Estimates from a network trained on simulations for real and hypothetical materials:

Calculations on Mn4Pt5 (114) (I4/mmm, #139) with ML-r²SCAN yield an E_surf of 1.78 J/m^2.